Machine-learning estimates, not calculations

1. corundum (Al2O3), N_i–Zr_Al complex: estimated HSE06 hybrid DFT pairing energy for neutral defects (energy released on pairing) 3.99 eV
2. w-AlN, Mn_i–Cd_Al complex: ML-estimated HSE06 hybrid DFT pairing energy for EF at the VBM (energy released on pairing) 1.32 eV
3. wurtzite GaN, Sr_Ga–Li_Ga complex: ML-estimated HSE06 hybrid DFT pairing energy for neutral defects (energy released on pairing) 1.83 eV
4. diamond cubic Si (space group Fd-3m, cubic), Mn_i–Se_Si complex: ML-predicted HSE06 hybrid DFT pairing energy for EF at the CBM (energy released on pairing) 1.05 eV